| Compound | Space group | Case | Functional | Remark | Result |
|---|---|---|---|---|---|
| copper germanate (CuGeO3) | #148 | O vacancy (V_{O}) diffusion, ion charge: -2, path: the easiest | ML-HSE06 on a learned potential's paths | - | E_mig 0.96 eV |
| LaAlGe2O7 | #14 | - | ML-r2SCAN+rVV10 | - | directionally averaged lattice thermal conductivity κ_l at 300 K for a monoisotopic composition (Peierls–Boltzmann equation, r2SCAN) 5.0 W m⁻¹ K⁻¹ |
| YNb2Ta (311) surface | #216 | - | ML-DFT (r2SCAN) | - | specific surface energy 1.52 J/m² |
| melt-quenched amorphous Si0.68B0.21Ta0.11O1.95 | - | - | ML-r2SCAN with HSE06's shift | a learned potential made the glass; this method failed a lab check | estimated E_Tauc 5.85 eV |
| SrGaAlS4 | #125 | point defect Cu_{i}, defect formation energy minimized over growth conditions | ML-r2SCAN with HSE06 band edges | further charges may be stable | midgap formation energy 0.79 eV |
| Lu2Zn6Th2O6Se7 | #156 | - | ML-DFT (r2SCAN) | - | ΔE_f -2.17 eV/atom |
| Cs10VO5(Br3)5F | #1 | - | ML-GW (G₀W₀@HSE06) | - | estimated band gap 4.36 eV |
| fcc cobalt | - | isolated Hf impurity | ML-DFT (r2SCAN) | - | solution energy relative to the elemental solute -0.18 eV |
| Mg(10-11) deposited on InGaO3(10-10) | - | - | ML-r2SCAN+rVV10 | this method failed a lab check | work of separation per unit area 2.12 J/m² |
| Xe(110) on Ge(100) | - | - | ML-r2SCAN+rVV10 with HSE06 band edges | - | VBO (Xe relative to Ge) -3.87 eV |
| Ba10Y5Cu15O32 | #2 | - | ML-r2SCAN+U | - | ΔE_f -2.15 eV/atom |
| W(110)–ML SnO interface | - | - | ML-r2SCAN+rVV10 | - | unrelaxed interfacial cleavage energy 1.87 J/m² |
| tin(II) phosphite (SnHPO3) | #14 | point defect P_{i}, defect formation energy minimized over growth conditions | ML-r2SCAN with HSE06 band edges | further charges may be stable | midgap formation energy 5.16 eV |
| monolayer MoSSe (S side down) on Sb(01-12) | - | - | ML-r2SCAN+rVV10 | - | unrelaxed interfacial cleavage energy 0.37 J/m² |
| TiO2-terminated cubic perovskite-type BaTiO3(001)/Cd(0001) interface | - | - | ML-r2SCAN+rVV10 | this method failed a lab check | interface separation energy 0.73 J/m² |
| Ca2YTaO6 | #225 | - | ML-DFT (r2SCAN) | - | CBM effective mass 0.74 m₀ |
| LaAu2Sn | #59 | - | ML-DFT (r2SCAN) | - | bulk modulus B 83 GPa |
| GdFe3B2 | #191 | Fe_B–B_Fe double antisite, charge: 0 | ML-DFT (r2SCAN) | - | antisite pair formation energy (nearby sites) 1.83 eV |
| CaCN2(01-12) on RbDyO2(10-14) | - | - | ML-r2SCAN+rVV10 with HSE06 band edges | 4f levels left out | VBO (CaCN2 relative to RbDyO2) 0.37 eV |
| HfCd7Cu14Si8Te32 | #2 | - | an ML model of a calculation of effective masses (r2SCAN on HSE06+D3's structure, without spin-orbit coupling) | - | ⟨m_h*⟩ 0.78 m₀ |
| Y3AsS3 | #122 | - | ML-r2SCAN+rVV10 | - | hole effective mass m_h* 0.52 m₀ |
| Al2TeO6 | #136 | Al_Te–Te_Al double antisite, charge: 0 | ML-r2SCAN+U | - | antisite pair formation energy (nearby sites) 2.44 eV |
| Y3FeO6 | #148 | - | ML-r2SCAN+U | - | ΔE_f -3.40 eV/atom |
| Ge(100)–LaZn4 interface | - | - | ML-r2SCAN with HSE06 band edges | this method failed a lab check | n-type barrier height 0.38 eV |
| Zr5Te4 on Cd2SeTe(001) | - | - | ML-DFT (r2SCAN) | - | energy per unit interface area -0.07 J/m² |
| ScWRu2 | Fm-3m | - | ML-DFT (r2SCAN) | - | plasma frequency 4.33 eV |
| Y24Cu7NaO48 | #1 | - | ML-r2SCAN+U | - | ΔE_f -3.11 eV/atom |
| Ti9O4N7 | #164 | - | ML-DFT (r2SCAN) | - | ΔE_f -2.32 eV/atom |
| NbMoSe4 bilayer | - | - | ML-r2SCAN+rVV10 | this method failed a lab check | separation energy per unit area 0.373 J/m² |
| In2Ge2Te5 (0001) surface | #149 | - | ML-r2SCAN+rVV10 | - | specific surface energy 0.13 J/m² |
| Zr2V2Rh | I4/mmm | (001) surface | an ML model of the study of adsorption in HSE06+D4 (starting from r2SCAN's structures) | - | ΔE_ads of Cl (HSE06-D4) -3.03 eV |
| Li3MnAl3O7 | #166 | - | ML-r2SCAN+U and HSE06 | - | high-frequency relative permittivity 3.14 |